In2AgBi2Au2 (C2/m) / ML-r²SCAN / intensity reflection coefficient at 650 nm: 73.7 %
BaLi₆CaHfTiN₆ (P1̄, triclinic) / ML-r²SCAN / elastic stiffness C33: 165 GPa